compound & symmetry & theory & result \\
\hline
LiNi$_{3}$ intermetallic & Pm$\bar{3}$m & ML-r²SCAN & imaginary part of the interband dielectric function at 1.25 eV 34.1 \\
PrSi$_{2}$P$_{2}$ & R$\bar{3}$m & ML-r²SCAN & elastic tensor component C$_{13}$ 49 GPa \\